Task: estimate the ML-r²SCAN result for (Cr,Sr)O_x-inserted amorphous SiO2/HfO2 (inserted cations: 50% Cr, 50% Sr) (remark: a learned potential made the glass; this method failed a lab check; the HfO2 is largely crystalline).
Answer: threshold-voltage change (ΔV_TH) -0.715 V